Estimated by a model fitted to DFT

According to ML-predicted HSE06, Be on Hf's site next to La on Hf's site in polar orthorhombic HfO2 (space group Pca21) has a fixed-charge binding energy for Be_Hf(+1) + La_Hf(-1) → Be_Hf–La_Hf(0) of 1.59 eV. At the surrogate HSE06 level, the Ti_Si substitutional defect and interstitial Cl side by side in 4H-SiC (remark: shallow levels aren't counted) shows a ε(+1/0) referenced to the valence band edge of 2.35 eV. According to surrogate HSE06, interstitial Cr carrying total charge +2 in GaN (space group P63mc) (wurtzite) has a hopping barrier for long-range diffusion of 1.51 eV. According to ML-estimated HSE06, W at a site normally held by Zr with substitutional F on the O site as its nearest neighbour in monoclinic ZrO2 (remark: shallow levels aren't counted) has a CBM-referenced depth of ε(0/-1) of 0.16 eV. According to estimated HSE06, Mg on Al's site next to Sn on Al's site in wurtzite AlN has a binding energy with pair and constituents neutral of 4.58 eV. At the estimated HSE06 level, the 1NN complex of substitutional S on the O site with the As-on-O substitution in alpha-quartz SiO2 (space group P3221) shows an energy lowering upon pairing, As_O(-1) + S_O(0) → As_O–S_O(-1) of 0.51 eV. At the surrogate HSE06 level, a Fe_In substitution paired with a Sn_In substitution in InGaZnO4 (space group P2/m) (an ordered alloy) shows a binding energy (positive if they attract) (Fermi level at mid-gap) of -0.04 eV. At the ML-predicted HSE06 level, a nearest-neighbor pair of S on the F site and Ba at a Ca site in CaF2 (space group Fm-3m) shows a binding energy (positive if they attract) (between neutral defects) of 0.45 eV. At the estimated HSE level, a complex of a vanadium atom occupying a Ge lattice site and a B atom occupying a Si lattice site in zinc blende SiGe (chemically ordered alloy) shows a pair binding energy (> 0 is attractive) for neutral pair from neutral constituents of 1.43 eV. According to ML-predicted HSE06, a nearest-neighbor pair of Zr substituting for Al and Mn on the Al site in cubic AlAs (remark: shallow levels aren't counted) has a +1/0 thermodynamic level below the CBM of 1.49 eV. At the estimated HSE06 level, one In atom in place of a host Al atom as a nearest neighbour of one Lu atom in place of a host Al atom in α-Al2O3 shows a complex binding energy with E_F at the valence band's top of -0.08 eV. At the ML-HSE06 level, a complex of substitutional O on the As sublattice and a Mn_i interstitial in CuAu-I ordered InGaAs2 (space group P-4m2) (an ordered alloy) (remark: shallow levels aren't counted) shows a ε(+1/0) − E_V of 0.5 eV.